Surrogate-model predictions:

ML-r2SCAN+rVV10 predicts that Ce(001) on Al-ended V2AlC(0001) (211 MAX structure) (remark: this method failed a lab check) has a work of separation W_sep of 2.70 J m-2.
ML-r2SCAN gives Ca4TiSn8 (Pmm2) a formation energy per atom of -0.46 eV atom⁻¹.